Estimates, from a fitted model

ML-estimated elastic modulus [GPa]:
NiOsSeO 120
Sr2Mg0.95Zn0.05WO6 190
RuTiTa 220
Sr3Ge2 53
SeZr4CN4 230
F4InK 48
GeB2Mo5 360
Zr3Mo2N3O2 320